Neural-network predictions for possibly hypothetical materials.

crystal & functional & remark & n-type barrier height [eV] \\
\hline
Bi2Te3(0001) (R-3m) contacted by Sn(100) (I41/amd) & ML-r2SCAN+rVV10 with HSE06 band edges & this method failed a lab check & -0.77 \\
MgO2H2(0001) (P-3m1) contacted by HfH2(112) (I4/mmm), coincidence cell 2 & ML-r2SCAN+rVV10 with HSE06 band edges & this method failed a lab check & 1.31 \\
TiO2(110) (P42/mnm) contacted by PtSi(100) (Pnma) & ML-r2SCAN+rVV10 with HSE06 band edges & this method failed a lab check & 0.41 \\
Sb2Te3(0001) (R-3m) contacted by Ti3Al(0001) (P63/mmc) & ML-r2SCAN+rVV10 with HSE06 band edges & this method failed a lab check & -0.22 \\
InGa3N4(010) (Cm) [wurtzite (11-20)] contacted by Ti2AlC(0001) (P63/mmc) & ML-r2SCAN+rVV10 with HSE06 band edges & this method failed a lab check & 0.04 \\
TaON(100) (P21/c) contacted by Cu(100) (Fm-3m) & ML-r2SCAN+rVV10 with HSE06 band edges & this method failed a lab check & 0.34 \\
Fm-3m LaMg3(100) on Fm-3m SrCl2(111) & ML-r2SCAN+rVV10 with HSE06 band edges & this method failed a lab check & 1.29 \\
B6P(0001) (R-3m) contacted by Pt(111) (Fm-3m) & ML-r2SCAN+rVV10 with HSE06 band edges & this method failed a lab check & 1.66 \\
PtAs2(110) (Pa-3) contacted by Au(100) (Fm-3m) & ML-r2SCAN+rVV10 with HSE06 band edges & this method failed a lab check & 0.31 \\
FeS(100) (Fm-3m) contacted by NbAs(001) (I41md) & ML-r2SCAN+rVV10 with HSE06 band edges & this method failed a lab check & 0.91 \\
Pm-3m PrCd(110) on Fm-3m SrTe(100) & ML-r2SCAN+rVV10 with HSE06 band edges & this method failed a lab check; 4f levels left out & 0.31 \\
P63/mcm Ti5Si3(10-10) on R-3m RbSmO2(0001) & ML-r2SCAN+rVV10 with HSE06 band edges & this method failed a lab check; 4f levels left out & 4.25 \\
P63/mmc Ti(0001) on I-42d CuBSe2(101), fit 3 & ML-r2SCAN+rVV10 with HSE06 band edges & this method failed a lab check & 1.38 \\
GeS(100) (Pnma) contacted by MgAu(110) (Pm-3m) & ML-r2SCAN+rVV10 with HSE06 band edges & this method failed a lab check & 0.74 \\
Bi2O2Te(112) (I4/mmm) contacted by Pd(111) (Fm-3m) & ML-r2SCAN+rVV10 with HSE06 band edges & this method failed a lab check & -0.26 \\
Li2S(111) (Fm-3m) contacted by WN(0001) (P-6m2) & ML-r2SCAN+rVV10 with HSE06 band edges & this method failed a lab check & 1.28 \\